Compound  Symmetry  Case  Theory  Remark  Result
Si₃₅Co₂₉Nb₃₆ metallic glass  -  -  ML-r2SCAN meta-GGA  a learned potential made the glass  ΔEf -0.4 eV per atom
Si0.75Ge0.125Sn0.125/Si on Ge(110)  -  -  ML-HSE06 + SOC  this method failed a lab check  valence band offset of Si₀.₇₅Ge₀.₁₂₅Sn₀.₁₂₅ with respect to Si 0.2 eV
amorphous Ta₂Zr₂O₉ on top of GaN  -  -  ML-r²SCAN with hybrid band edges  a learned potential made the glass; this method failed a lab check  conduction band offset of Ta₂Zr₂O₉ with respect to GaN 1.3 eV
tetragonal MgCuW₂O₈  P-4m2  -  ML-r2SCAN meta-GGA  -  high-frequency dielectric constant ε∞ 5.0
Ba6Fe2Rh4O15  Ima2  -  ML-HSE06 hybrid DFT  -  high-frequency dielectric constant ε∞ 5.4
rhombohedral Fr₃Ag₃As₂  R-3m  Fr diffusing interstitially, ion charge: 3, path: the easiest  ML-r²SCAN on a learned potential's paths  -  migration energy 0.2 eV
orthorhombic HfNb₃  Immm  -  ML-r2SCAN meta-GGA  without LO-TO splitting  maximum zone-center phonon frequency (no LO-TO splitting) 195 cm⁻¹
Ag2TiO3  Cmc21  -  ML-r2SCAN meta-GGA  -  ε_elec from r2SCAN 5.2
rhombohedral Ir₄As₃Se₅  R3  -  ML-r²SCAN+rVV10  -  bulk elastic modulus 162 GPa
largely disordered HfSr gate electrode on amorphous HfO₂  -  -  ML-r2SCAN meta-GGA  a learned potential made the glass; this method failed a lab check  EWF 3.3 eV
α-In₂Se₃ monolayer (tetrahedral In down) contacted by Y(10-10)  -  -  ML-r²SCAN+rVV10  -  unrelaxed separation energy per unit area 6.2 J/m2
monoclinic Zr₃Fe₂Ge₄ (001) surface  C2/m  -  ML-RPBE  -  RPBE adsorption energy of H -0.5 eV
tetragonal NaSbO₃ (110) surface  I4₁  from the bulk band edges  ML-r2SCAN meta-GGA  -  valence band maximum below the vacuum level 7.1 eV
amorphous La₀.₆Hf₀.₄O₁.₄₆N₀.₁₆ on top of 4H-SiC  -  -  ML-r²SCAN with hybrid band edges  a learned potential made the glass; this method failed a lab check  conduction band offset of La₀.₆Hf₀.₄O₁.₄₆N₀.₁₆ with respect to 4H-SiC 0.4 eV
TiO₂(101) (I4₁/amd)/cubic Ge(100) heterojunction, lattice match 2  -  -  ML-r²SCAN+rVV10 with HSE06 band edges  -  valence band offset of TiO₂ with respect to Ge -3.4 eV
interface between Ca₂In and GaSb(110)  -  -  ML-r²SCAN with HSE06 band edges  this method failed a lab check  n-SBH 0.3 eV
arsenene monolayer contacted by Cu(111)  -  -  ML-r²SCAN+rVV10 with HSE06 band edges  this method failed a lab check  n-SBH 0.7 eV
trigonal Sr₂Hf₂SiSe₆S₂  P-3m1  -  ML-HSE06 hybrid DFT  -  high-frequency dielectric constant ε∞ 6.5
triclinic Rb₄FeO₃  P-1  -  ML-r²SCAN+U+rVV10  -  E_f -1.4 eV per atom
P6/mmm YB2(10-10) on P-3m1 Tm2O2S(0001)  -  -  ML-r²SCAN+rVV10 with HSE06 band edges  this method failed a lab check; 4f levels left out  n-SBH 1.3 eV
monoclinic Tl₂F₃  C2/m  point defect Vac_F  ML-r²SCAN with HSE06 band edges  further charges may be stable  (-/0) acceptor level above the valence band 2.3 eV
tetragonal Ni₅Ir  P4/mmm  -  ML-r2SCAN meta-GGA  -  electrical resistivity at 300 K 8 μΩ cm
amorphous Ti88Si12 oxynitride with 50% N  -  -  ML-r²SCAN with HSE06's shift  a learned potential made the glass; this method failed a lab check  predicted Tauc-plot optical bandgap 3.0 eV
orthorhombic Be₅Al₂Te₄ (160) surface  C222₁  -  ML-r²SCAN+rVV10  -  surface energy per unit area 0.6 J/m2